Estimates, from a fitted model

For each compound: ML-estimated forbidden gap [eV]; ML-estimated volume per atom [Å³/atom]
CdNa₂O₂ is 2.93, 13.96
AgAl₀.₉₆Ga₀.₀₄Te₂ is 2.17, 29.5
ScCa₂PO₆ is 5.12, 11.06
RbBaAs is 1.05, 38.8
IrTl₀.₇₆Cu₀.₂₄S is 0.67, 19.16
Li₂KN is 1.68, 17.29
Ga0.97Cr0.03O is 3.25, 14.41
Ba2STe is 3.30, 37.4
SrRbB₂AsS₇ is 2.84, 23.2
BiGa₀.₁Sb₀.₉Se₃ is 0.84, 27.4
NdH5S2O8 is 6.68, 11.02
In₂TlLiS₄ is 2.38, 23.2
RhGd₄Se₄O₄ is 0.92, 18.63
LiCr₀.₁Y₀.₉Se₂ is 2.03, 22.5
Al3Li3Se8Si is 3.53, 23.1
Cd0.38Zn0.62S is 3.01, 21.7
Bi₃KSe₅ is 0.48, 29.8
AgAl₀.₁Ga₀.₉O₂ is 2.62, 12.23
Cs₀.₆Rb₀.₄AgBr₂ is 3.33, 33.7
MgMoPb2O6 is 2.72, 13.12
CaY4Ti4O15 is 3.69, 11.61
Ga₅Br₄ is 2.17, 27.6
SnAgNb₃Se₄O₁₈ is 2.98, 14.37
GaNa(WO4)2 is 4.06, 12.13
Be₄K₁₀Si₄S₁₇ is 4.11, 24.1
Cs0.43K0.57SnI3 is 1.52, 42.8
Ba₁.₇₂₄H₂.₄₀₇F₀.₀₄Cl is 3.29, 21.2
Y₂SbS₅ is 1.70, 22.8
Ca₂Ba₃Br₁₀ is 6.15, 33.3
MoNa₂SO₆ is 4.04, 14.08
Cd0.9Na0.1VO3 is 1.67, 11.57
Li₀.₇₈Ag₀.₂₂InSe₂ is 1.91, 25.5